Formula; Symmetry; Functional; Remark; Highest-frequency Γ mode without LO–TO splitting [cm-1]
MoMgPb₂O₆; P1̄; ML-r²SCAN; without LO-TO splitting; 843